Estimated by a model fitted to DFT

crystal	space group	case	functional	remark	result
diamond-cubic germanium	-	Bi_Ge-Liᵢ complex	ML-predicted hybrid DFT (HSE06)	shallow levels aren't counted	(2+/0) thermodynamic transition level below the conduction band edge 0.17 eV
ferroelectric orthorhombic hafnium oxide	-	W_Hf-Hᵢ complex	ML-hybrid DFT (HSE06)	shallow levels aren't counted	(-/2-) thermodynamic transition level below the conduction band edge 1.2 eV
4H-silicon carbide	P6₃mc	P_Si-V_C complex	surrogate hybrid DFT (HSE06)	shallow levels aren't counted	(3+/2+) thermodynamic transition level below the conduction band edge 2.47 eV
HZO (HfZrO₄)	Pc	Be_Hf-Ta_Hf complex, an ordered alloy	surrogate hybrid DFT (HSE06)	shallow levels aren't counted	(3-/5-) thermodynamic transition level below the conduction band edge 0.23 eV